Estimated by a model fitted to DFT

* β-Ga2O3 (C2/m), Fe on Ga's site next to Ti on Ga's site: ML-estimated HSE06 (remark: shallow levels aren't counted) transition level below conduction band (0/-1) 0.14 eV
* alpha-Al2O3 (R-3c), F on O's site next to S on O's site: ML-predicted HSE06 (remark: shallow levels aren't counted) transition level below conduction band (+2/+1) 6.82 eV
* MgO (#225), Ti–Fe complex (Ti_{Mg}–Fe_{Mg}): ML-HSE06 (remark: shallow levels aren't counted) transition level below conduction band (0/-1) 0.56 eV
* bixbyite In2O3, O–Nb complex (O_{i}–Nb_{In}): ML-HSE06 (remark: shallow levels aren't counted) transition level below conduction band (+2/0) 0.97 eV
* β-Si3N4 (P63/m), Ti on Si's site next to Ti on Si's site: estimated HSE06 (remark: shallow levels aren't counted) transition level below conduction band (-1/-2) 1.59 eV
* cubic BAs (F-43m), Nb on B's site next to interstitial K: surrogate HSE06 (remark: shallow levels aren't counted) transition level below conduction band (+3/+2) 1.79 eV
* CuAu-I ordered In0.5Ga0.5As, N–Cl complex (N_{i}–Cl_{i}), alloy in an ordered configuration: ML-predicted HSE06 (remark: shallow levels aren't counted) transition level below conduction band (+1/0) 0.63 eV
* 2H-MoS2, W–Re complex (W_{Mo}–Re_{Mo}): surrogate HSE06 (remark: shallow levels aren't counted) transition level below conduction band (+1/0) 0.46 eV